Estimated by a model fitted to DFT

[estimated r2SCAN+rVV10] Cu(100) [Fm-3m] deposited on FeCo(110) [Pm-3m]: interface separation energy = 3.56 J m⁻²
[estimated r2SCAN+rVV10] Fm-3m RbCl(110) on Fm-3m RbBr(110): interface separation energy = 0.57 J m⁻²